Output of a DFT surrogate for known or invented materials (not first-principles results).

We ran ML-DFT-r2SCAN on amorphous Se oxynitride with 18% N (remark: a learned potential made the glass) and found that its static dielectric constant is 9.9.
We ran ML-DFT-r2SCAN on amorphous Ta55Ti25Se15Nb5 oxide (remark: a learned potential made the glass) and found that its static dielectric constant is 19.9.